Machine-learning estimates, not calculations

When As on Hf's site next to a vacancy of O in monoclinic HfO2 [P21/c] is calculated with ML-predicted HSE, the binding energy (positive if they attract) (between neutral defects) is 2.53 eV. We ran estimated r²SCAN on interstitial C diffusion in ZrO2 [No. 14] (monoclinic, neutral) and found that its migration barrier is 2 eV. When Zr migration by the vacancy mechanism in Si [Fd-3m] (diamond-cubic, on Si's site, paired with a vacancy of Si, charge +1) is calculated with ML-predicted HSE, the migration barrier is 2.25 eV. We ran ML-predicted HSE on B on C's site next to Ge on C's site in 4H-SiC [P63mc] and found that its binding energy (positive if they attract) (between neutral defects) is 0.64 eV. We ran surrogate HSE on the complex formed by Cu incorporated on the Al sublattice and an interstitial Mn atom in theta-Al2O3 and found that its binding energy (positive if they attract) (Cu_Al(-2) + Mn_i(+1) → Cu_Al–Mn_i(-1)) is 2.06 eV.